Neural-network predictions for known or invented materials (not calculations)

Calculations on TbMgScTi [P3m1] with ML-r²SCAN yield a resistivity times mean free path along best axis of 28.6 ×10⁻¹⁶ Ω m².
Calculations on Zr2IrAl [P21/m] with ML-r²SCAN yield an interband ε2 (1 eV) of 35.8.
Calculations on La5Ga2Sn2 [Cmce] with ML-r²SCAN yield a formation energy with spin-orbit coupling of -0.75 eV/atom.
With ML-r²SCAN, we obtain for VNi [Pmma] a resistivity times mean free path along worst axis of 16.4 ×10⁻¹⁶ Ω m².
With ML-r²SCAN, we obtain for Ba<sub>5</sub>Ga<sub>6</sub>O<sub>14</sub> [Cmc2<sub>1</sub>] a largest clamped film e31f of 0.252 C/m².
With ML-r2SCAN+rVV10 and r2SCAN, we obtain for spinel MgSc<sub>2</sub>Te<sub>4</sub> a strongest infrared line of 186 cm-1.
With ML-r2SCAN+rVV10, we obtain for Na<sub>3</sub>GeTe<sub>2</sub>HO<sub>8</sub> [P2<sub>1</sub>/m] a widest phonon gap of 2078 cm-1.
With ML-r2SCAN+SOC, we obtain for La7Nb3W4O30 [P-1] a valence spin splitting coefficient α of 0.0000 eV Å.
Calculations on Zr<sub>2</sub>CuCo [P2<sub>1</sub>/m] with ML-r²SCAN yield an interband ε2 (3 eV) of 15.6.
With ML-r2SCAN+U+rVV10, we obtain for Ca<sub>2</sub>MnBr<sub>6</sub> [P-31m] a largest atomic moment of 4.6 μB.
Calculations on Ca<sub>2</sub>Pt<sub>3</sub>Ga<sub>4</sub>Sn [P-4m2] with ML-r²SCAN yield a reflectance (550 nm) of 60.9 %.
With ML-r²SCAN, we obtain for PbY<sub>2</sub>Si<sub>3</sub>O<sub>10</sub> [P-1] a birefringence of 0.047.